crystal; functional; remark; n-type Schottky barrier [eV]
monolayer SnS on As(0001); ML-r2SCAN+rVV10 with HSE06 band edges; this method failed a lab check; 1.2
Cu(111)/1L-InSe contact; ML-r2SCAN+rVV10 with HSE06 band edges; this method failed a lab check; 0.2
Zn(0001)/1L-SnS2 contact; ML-r2SCAN+rVV10 with HSE06 band edges; this method failed a lab check; 0.2
monolayer BiOCl on TiTe2; ML-r2SCAN+rVV10 with HSE06 band edges; this method failed a lab check; 0.3
Rh(111)/1L-MoSSe (Se side down) contact; ML-r2SCAN+rVV10 with HSE06 band edges; this method failed a lab check; 1.1
Sn(101)/1L-WSi2N4 contact; ML-r2SCAN+rVV10 with HSE06 band edges; this method failed a lab check; 1.1
In(001)/1L-GeSe contact; ML-r2SCAN+rVV10 with HSE06 band edges; this method failed a lab check; 0.8
TaC(100)/1L-SnS2 contact; ML-r2SCAN+rVV10 with HSE06 band edges; this method failed a lab check; 0.1